ML-r2SCAN meta-GGA gives the (010) facet of PaGdO4 (No. 15) an ionization potential (IP) of 6.96 eV.
ML-r²SCAN+rVV10 gives Bi9Mg2Ca2Li6Sr6 (No. 159) a shear modulus of elasticity of 22.4 GPa.
ML-DFT (PBEsol) gives Ta3YSe6 (No. 182) a formation enthalpy of -1.13 eV per atom.
ML-r2SCAN meta-GGA predicts that the (111) surface of CoCa7 (Fm-3m) has an E_surf of 0.47 J/m².
ML-r2SCAN meta-GGA gives La3Hf6N7 (P3m1) a shear modulus of elasticity of 109 GPa.
ML-r²SCAN+rVV10 with HSE06 band edges predicts that Mg vacancy in AgMgAlTe3 (Cm) (in the growth that favours it most) (remark: further charges may be stable) has an energy of defect formation with the Fermi level at the gap centre of 0.25 eV.
ML-r²SCAN+rVV10 predicts that Al0.66Si0.28Hf0.06O1.364N0.204 glass (remark: a learned potential made the glass) has a ρ of 3.44 g cm⁻³.
ML-HSE06 hybrid DFT gives CrCoKSe3 (No. 11) an electronic contribution to the dielectric constant of 7.14.
ML-r²SCAN+rVV10 gives Rb2NaAs (P63/mmc) an electron band mass of 0.154 m0.
ML-r²SCAN+rVV10 gives CeTlNaS3 (No. 11) a formation enthalpy of -1.48 eV per atom.
ML-r²SCAN+D3 predicts that amorphous As29Ge15Se24Te32 (remark: a learned potential made the glass) has a formation energy per atom of 0.02 eV per atom.
ML-r²SCAN+rVV10 gives AlAc2Te (No. 123) a compression modulus of 47.2 GPa.